A fitted model's guesses for real and hypothetical materials (not simulated directly)

With ML-r2SCAN+U, we obtain for a neutral oxygen vacancy (V_O) in yttrium cadmium oxide (YCdO3) in No. 62 (oxygen-rich environment) a total moment difference (final − initial) of -0.24 μ_B. With ML-r2SCAN+rVV10, we obtain for zirconium niobium molybdenum sulfide (ZrNbMoS5) in No. 36 an elastic modulus (E) of 106 GPa. Calculations on Ba3Mg2AlPd2Au in No. 17 with ML-DFT-r2SCAN yield a resistivity–mean free path product along the worst axis of 52 ×10⁻¹⁶ Ω m². With ML-DFT-r2SCAN, we obtain for BaLa6Si3B6O24F2 in No. 156 a width of the widest forbidden frequency range between phonon bands of 106 cm-1.